ML-r²SCAN predicts that orthorhombic VNi₄Ga₃ intermetallic (Immm) has a modulus of rigidity of 65 GPa.
ML-r2SCAN+rVV10 gives tetragonal H₂₁C₁₂BrNO₃ (I4₁/a) a conduction-band effective mass of 11.2 m_e.
ML-r2SCAN with HSE06 band edges predicts that the point defect Ni_Mn in orthorhombic I1 Mn1 S2 Sb1 (Pnma) (remark: further charges may be stable) has a (0/1−) thermodynamic transition level above the valence band edge of 1.38 eV.
ML-r2SCAN with hybrid band edges predicts that amorphous Ti1O1.22N0.52 on monolayer MoS2 (remark: a learned potential made the glass; this method failed a lab check) has a ΔE_c (barrier for electrons) of 0.32 eV.
ML-r2SCAN+rVV10 gives hexagonal niobium zinc copper sulfide (Nb₁₅Zn₃Cu₂S₃₀) (P6₃/mmc) (remark: without LO-TO splitting) a highest Γ-point phonon frequency of 421 cm⁻¹.
ML-r2SCAN, quasi-harmonic to first order gives cubic V₃Nb₃Zn₂ intermetallic (Ia3̄d) a r2SCAN-calculated average linear thermal expansivity at room temperature of 8.9 ppm/°C.
ML-r2SCAN+rVV10 with HSE06 band edges gives a CsICl₂(112̄0)/RuSi(100) stack a ΔE_v (CsICl₂ relative to RuSi) of -1.34 eV.
ML-r²SCAN gives cubic yttrium scandium ruthenium selenide (YScRuSe) (F4̄3m) a predicted electronic band gap of 0.00 eV.
ML-DD-RSH-CAM gives Se vacancy in WSe2 (R3m) (remark: further charges may be stable) a (0/1−) thermodynamic transition level above the valence band edge of 1.04 eV.
ML-r2SCAN+rVV10 with HSE06 band edges predicts that 1L-HfSe₂/TiC(100) (remark: this method failed a lab check) has an n-type barrier height of 0.24 eV.
ML-r2SCAN+rVV10 with HSE06 band edges gives a Hf(101̄0) contact to BaMg₂Bi₂(0001) (remark: this method failed a lab check) an n-type barrier height of 0.24 eV.
ML-HSE06 gives the (101) face of monoclinic calcium hafnium vanadium oxide (CaHfV₂O₈) (C2/m) (from the bulk band edges) a valence band maximum below the vacuum level of 8.67 eV.
ML-r²SCAN gives triclinic Ba3 Dy2 O18 Sr6 Zr3 (P1̄) a ΔH_f of -3.40 eV/atom.
ML-r²SCAN predicts that hexagonal Y₁₇Ga₁₆Co₆Rh₂ intermetallic (P6̄m2) has a predicted electronic band gap of 0.00 eV.
ML-r2SCAN+rVV10 with HSE06 band edges gives Pnma Ni2Si(101) on Fm-3m SrCl2(111) (remark: this method failed a lab check) an n-type barrier height of 2.78 eV.
ML-r2SCAN+rVV10 predicts that glassy Zr–La–Hf–O (16.9 at.% Zr, 11.3 at.% La, 7 at.% Hf and 64.8 at.% O) (remark: a learned potential made the glass) has a gravimetric density of 6.50 g/cm^3.
ML-r2SCAN+rVV10 with HSE06 band edges gives CaZrO₃(001) with an Au(111) overlayer an n-type barrier height of 2.66 eV.
ML-r2SCAN+rVV10 gives glassy Si–Li–O (26.3 at.% Si, 14.1 at.% Li and 59.6 at.% O) (remark: a learned potential made the glass) an energy of formation from the elements of -2.86 eV/atom.
ML-r2SCAN+rVV10 gives the Al(111)/GdGaO₃(100) interface (remark: this method failed a lab check) a work of separation W_sep of 1.52 J/m^2.
ML-r²SCAN predicts that a TiTe/4H-SiC(0001̄) Schottky contact has an areal energy density of the interface of 1.41 J/m^2.
ML-r2SCAN+rVV10 with HSE06 band edges gives Imma BaAg2(011) on P-3m1 Ge2Sb2Te5(0001) (remark: this method failed a lab check) an n-type barrier height of -0.10 eV.
ML-r²SCAN predicts that the (100) surface of SrRhO3 (Pnma) has a vacuum work function of 5.26 eV.
ML-r²SCAN predicts that cubic bismuth tin oxide (Bi₂Sn₂O₇) (Fd3̄m) has a predicted electronic band gap of 3.15 eV.
ML-r2SCAN+U on a learned potential's paths predicts that Ca migration by the vacancy mechanism in CaNi4O8 (R-3m) (charge: 2, path: the easiest) has an E_m of 0.90 eV.
ML-r2SCAN+rVV10 predicts that the (100) face of orthorhombic cadmium beryllium selenide (CdBeSe₂) (Pna2₁) has a specific surface energy of 0.50 J/m^2.
ML-r²SCAN predicts that the (21-30) surface of Hf2CuN (P63/mmc) has a vacuum work function of 3.43 eV.
ML-r²SCAN gives tetragonal V₃Cu₂ intermetallic (I4/mmm) a free-carrier plasma frequency of 3.51 eV.
ML-r2SCANh gives Ga31BiSb8P24 (R3m) a ΔH_f of -0.40 eV/atom.
ML-r2SCAN+rVV10 with HSE06 band edges gives a BaMg₂Bi₂(101̄1)/Ar(100) stack a ΔE_v (BaMg₂Bi₂ relative to Ar) of 7.04 eV.
ML-r²SCAN gives the (110) face of cubic rhodium aluminum boride (Rh₆Al₂B) (Fm3̄m) a specific surface energy of 2.24 J/m^2.
ML-HSE06 gives glassy GeAsSbTeSe (atomic ratio Ge:As:Sb:Te:Se = 17:24:18:13:28) (remark: a learned potential made the glass) a predicted E_g (without band tails) of 1.56 eV.
ML-r2SCAN on a learned potential's paths gives Va_Ho migration in orthorhombic Ho2 O2 Te1 (Pnnm) (ion charge: 3, path: the easiest) an E_m of 2.54 eV.